Machine-learning estimates, not calculations

With ML-estimated r2SCAN+rVV10, we obtain for CuAl2 (211)/TiW (110) [bcc (110)] an ideal work of separation of 3.71 J/m².

With ML-estimated r2SCAN+rVV10, we obtain for Fm-3m CaSe(100) on P-3m1 MgBe2N2(10-11) an ideal work of separation of 0.42 J/m².

With ML-estimated r2SCAN+rVV10, we obtain for TaC (100)/RbYS2 (10-11) (remark: this method failed a lab check: work of separation) an ideal work of separation of 0.42 J/m².

With ML-estimated r2SCAN+rVV10, we obtain for Pm-3n Mo3Ge(100) on Fm-3m TbTe(100) an ideal work of separation of 1.96 J/m².